Machine-learning estimates for materials that may not exist (not simulated directly).

[ML-r2SCAN+rVV10] glassy 50.4Al₂O₃–19.5TiO₂–18SiO₂–12ZrO₂ (mol%) (remark: a learned potential made the glass): material density = 3.39 g/cc
[ML-r2SCAN+rVV10 with HSE06 band edges] HfSe₃(001)/BaF₂(111) heterojunction: VBM of the film relative to the substrate = 3.32 eV
[ML-r2SCAN on a learned potential's paths] TmPtGe2 [Immm], Ge migration by the interstitial mechanism, path: the easiest: barrier height for migration = 0.35 eV
[ML-r2SCAN+rVV10] C₅H₅Br₂N₃ [Pbcn]: predicted band gap Eg = 3.08 eV
[ML-r2SCAN] BiCsO₇V₂ [Pmc2₁], (110) face, from the bulk band edges: ionization potential = 6.96 eV
[ML-r2SCAN] OTc₂Zr₄ [C2/m], (101) face: workfunction = 3.74 eV
[ML-r2SCAN] IrO₈Sr₃Zn₂ [Fdd2], (111) face, from the bulk band edges: ionization potential = 4.43 eV
[ML-r2SCAN] film of Ag₃Al on a-HfO₂ (remark: a learned potential made the glass): unrelaxed work of separation = 1.17 J/m2